ML estimates for possibly hypothetical materials:

At the ML-HSE06 hybrid DFT level, a substitutional Li impurity at the Sr site (Li_{Sr}) in SnSrTeO₆ (P312, #149) (remark: further charges may be stable) shows a transition level above valence band (0/-1) of 0.94 eV.
According to ML-HSE06 hybrid DFT, a substitutional Cr impurity at the P site (Cr_{P}) in NeTl₃P₁₃ (Cmme, #67) (remark: further charges may be stable) has a transition level above valence band (0/-1) of 0.70 eV.
At the ML-HSE06 hybrid DFT level, a substitutional Y impurity at the Ho site (Y_{Ho}) in Bi₈LuHo₇Se₂₄ (P6₃mc, #186) (remark: further charges may be stable; 4f levels left out) shows a transition level above valence band (0/-1) of 1.86 eV.
According to ML-HSE06 hybrid DFT, Sc on Y's site in YTmAl2O6 (P21) (remark: further charges may be stable; 4f levels left out) has a transition level above valence band (0/-1) of 6.12 eV.
At the ML-HSE06 hybrid DFT level, a substitutional As impurity at the Te site (As_{Te}) in Bi₂Te₂Se (R-3m, #166) (remark: further charges may be stable) shows a transition level above valence band (0/-1) of 0.00 eV.
According to ML-r²SCAN with HSE06 band edges, a substitutional Si impurity at the P site (Si_{P}) in Sn₂Ag₃Ge₃P₆ (I-43m, #217) (remark: further charges may be stable) has a transition level above valence band (0/-1) of 0.02 eV.
At the ML-r²SCAN with HSE06 band edges level, a substitutional Sn impurity at the Al site (Sn_{Al}) in AlSc₂N₃ (Pmn2₁, #31) (remark: further charges may be stable) shows a transition level above valence band (0/-1) of 1.98 eV.
At the ML-r²SCAN with HSE06 band edges level, N on Te's site in BaGeTeO6 (P-6c2) (remark: further charges may be stable) shows a transition level above valence band (0/-1) of 2.46 eV.
At the ML-r²SCAN with HSE06 band edges level, N on the Mg site (N_{Mg}) in magnesium cyanamide (I-42d, #122) (remark: further charges may be stable) shows a transition level above valence band (0/-1) of 1.87 eV.
At the ML-DD-RSH-CAM level, a substitutional P impurity at the Se site (P_{Se}) in CuLa₃SiSe₇ (P6₃, #173) (remark: further charges may be stable) shows a transition level above valence band (0/-1) of 0.89 eV.
At the ML-HSE06 hybrid DFT level, As on the Cd site (As_{Cd}) in Cd₂SrAs₂ (Pnma, #62) (remark: further charges may be stable) shows a transition level above valence band (0/-1) of 0.57 eV.
According to ML-r²SCAN with HSE06 band edges, a substitutional K impurity at the Ba site (K_{Ba}) in 6H-ZnBa₃Sb₂O₉ (remark: further charges may be stable) has a transition level above valence band (0/-1) of 0.70 eV.
According to ML-HSE06 hybrid DFT, Al on Si's site in Si3N4 (P63/m) (remark: further charges may be stable) has a transition level above valence band (0/-1) of 0.53 eV.
According to ML-r²SCAN+rVV10 with HSE06 band edges, a Sr-site vacancy (V_{Sr}) in TiSrLi₂Se₄ (I-42m, #121) (remark: further charges may be stable) has a transition level above valence band (0/-1) of 0.50 eV.
According to ML-r²SCAN+rVV10 with HSE06 band edges, a substitutional C impurity at the Se site (C_{Se}) in ordered CuSn₀.₅Si₀.₅Se₂ (P3₁21, #152) (remark: further charges may be stable) has a transition level above valence band (0/-1) of 0.17 eV.
According to ML-DD-RSH-CAM, a substitutional Pd impurity at the O site (Pd_{O}) in antimony(III) oxyfluoride (Pnma, #62) (remark: further charges may be stable) has a transition level above valence band (0/-1) of 2.90 eV.
At the ML-r²SCAN with HSE06 band edges level, a substitutional Mg impurity at the Y site (Mg_{Y}) in yttrium oxyfluoride (P2₁/c, #14) (remark: further charges may be stable) shows a transition level above valence band (0/-1) of 1.31 eV.
At the ML-r²SCAN+rVV10 with HSE06 band edges level, H at an interstitial site (Hᵢ) in selenium (P3₁21, #152) (remark: further charges may be stable) shows a transition level above valence band (0/-1) of 0.85 eV.
According to ML-r²SCAN with HSE06 band edges, a substitutional C impurity at the N site (C_{N}) in calcium magnesium nitride (P-3m1, #164) (remark: further charges may be stable) has a transition level above valence band (0/-1) of 1.41 eV.
According to ML-r²SCAN with HSE06 band edges, B on Ge's site in Ge (P63/mmc) (remark: further charges may be stable) has a transition level above valence band (0/-1) of 0.02 eV.
At the ML-DD-RSH-CAM level, F on S's site in Cu2CdSiSeS3 (Cm) (remark: further charges may be stable) shows a transition level above valence band (0/-1) of 2.52 eV.
At the ML-DD-RSH-CAM level, S on Ba's site in BaZn3S4 (P-43m) (remark: further charges may be stable) shows a transition level above valence band (0/-1) of 1.95 eV.
According to ML-r²SCAN with HSE06 band edges, a P-site vacancy (V_{P}) in Al₈SbTe₃P₉ (R3m, #160) (remark: further charges may be stable) has a transition level above valence band (0/-1) of 0.56 eV.
At the ML-r²SCAN with HSE06 band edges level, a substitutional N impurity at the O site (N_{O}) in barium germanate (P2₁2₁2₁, #19) (remark: further charges may be stable) shows a transition level above valence band (0/-1) of 2.28 eV.
According to ML-DD-RSH-CAM, N on S's site in IrS2 (Pnma) (remark: further charges may be stable) has a transition level above valence band (0/-1) of 0.11 eV.
At the ML-r²SCAN+rVV10 with HSE06 band edges level, an Al-site vacancy (V_{Al}) in AlIn₂BiSe₆ (P-6m2, #187) (remark: further charges may be stable) shows a transition level above valence band (0/-1) of 0.38 eV.
At the ML-r²SCAN+rVV10 with HSE06 band edges level, N on Te's site in AgCuAl2Te4 (I-4) (remark: further charges may be stable) shows a transition level above valence band (0/-1) of 0.06 eV.
At the ML-r²SCAN+rVV10 with HSE06 band edges level, a substitutional Mg impurity at the La site (Mg_{La}) in YLaSe₃ (Cmcm, #63) (remark: further charges may be stable) shows a transition level above valence band (0/-1) of 0.07 eV.
At the ML-DD-RSH-CAM level, an Ag-site vacancy (V_{Ag}) in BeAg₂SiTe₄ (I-42m, #121) (remark: further charges may be stable) shows a transition level above valence band (0/-1) of 0.04 eV.
According to ML-HSE06 hybrid DFT, a substitutional Mg impurity at the Dy site (Mg_{Dy}) in dysprosium iodate (P2₁/c, #14) (remark: further charges may be stable; 4f levels left out) has a transition level above valence band (0/-1) of 0.77 eV.
According to ML-r²SCAN with HSE06 band edges, a substitutional N impurity at the O site (N_{O}) in zinc oxysulfate (P2₁/m, #11) (remark: further charges may be stable) has a transition level above valence band (0/-1) of 1.92 eV.
At the ML-HSE06 hybrid DFT level, a substitutional Mo impurity at the Nb site (Mo_{Nb}) in NbCoO₄ (C2/m, #12) (remark: further charges may be stable) shows a transition level above valence band (0/-1) of 3.25 eV.